Predictions of a model fitted to DFT for possibly hypothetical materials (not first-principles results).

Calculations on the (111) surface of SrF2 in No. 225 with ML-r2SCAN+rVV10 yield an E_vac − E_VBM of 8.2 eV. Calculations on the (0001) surface of MnZr(ScO3)2 in No. 148 with ML-r2SCAN+U yield an E_vac − E_VBM of 4.9 eV. Calculations on the (10-10) surface of NiHf3S6 in No. 157 with ML-r2SCAN+rVV10 yield an E_vac − E_VBM of 5.3 eV. With ML-r2SCAN+rVV10, we obtain for the (110) surface of MgGa4As2S4 in No. 122 an E_vac − E_VBM of 6.0 eV. Calculations on the (11-20) surface of CaZn7O8 in No. 156 with ML-r²SCAN yield an E_vac − E_VBM of 5.5 eV. With ML-r²SCAN, we obtain for the (0001) surface of NiSnF6 in No. 148 an E_vac − E_VBM of 8.9 eV. With ML-r²SCAN, we obtain for the (130) surface of CaSc2TeSe3 in Cmcm an E_vac − E_VBM of 5.1 eV. With ML-r²SCAN, we obtain for the (0001) surface of CdGa30P30S in No. 146 an E_vac − E_VBM of 5.4 eV. Calculations on the (102) surface of Ag8Cd16Al7SbS32 in No. 121 with ML-r²SCAN yield an E_vac − E_VBM of 5.6 eV. With ML-r2SCAN+rVV10, we obtain for the (100) surface of TlMgBiSO6 in No. 82 an E_vac − E_VBM of 6.6 eV. Calculations on the (001) surface of NiBiTaO5 in P21 with ML-r²SCAN yield an E_vac − E_VBM of 5.1 eV. With ML-r²SCAN, we obtain for the (010) surface of Cs2SiO2(OH)2 in No. 15 an E_vac − E_VBM of 4.4 eV. With ML-r²SCAN, we obtain for the (112) surface of Ba2LaAgF8 in No. 139 an E_vac − E_VBM of 5.9 eV. With ML-r2SCAN+rVV10, we obtain for the (100) surface of CeCl3F in No. 12 an E_vac − E_VBM of 8.2 eV. Calculations on the (110) surface of ZrAuIn in No. 216 with ML-r²SCAN yield an E_vac − E_VBM of 4.3 eV. With ML-r2SCAN+rVV10, we obtain for the (100) surface of Zn2AgScN4 in Pna21 an E_vac − E_VBM of 4.4 eV. Calculations on the (010) surface of HCl in No. 36 with ML-r2SCAN+D4 yield an E_vac − E_VBM of 8.1 eV. With ML-r²SCAN, we obtain for the (100) surface of SrMg2BeSe4 in No. 40 an E_vac − E_VBM of 5.4 eV. Calculations on the (011) surface of TaV3O8 in Immm with ML-r²SCAN yield an E_vac − E_VBM of 5.3 eV. With ML-r²SCAN, we obtain for the (101) surface of BeSbO2F in No. 84 an E_vac − E_VBM of 6.5 eV. With ML-r2SCAN+rVV10, we obtain for the (10-14) surface of CsScO2 in No. 166 an E_vac − E_VBM of 3.3 eV. With ML-r²SCAN, we obtain for the (110) surface of Sr3Ga2O6 in No. 36 an E_vac − E_VBM of 4.8 eV. With ML-r2SCAN+rVV10, we obtain for the (111) surface of Ba5Al2Se8 in No. 64 an E_vac − E_VBM of 4.4 eV. Calculations on the (001) surface of Sr3CdO4 in No. 65 with ML-r2SCAN+rVV10 yield an E_vac − E_VBM of 4.0 eV.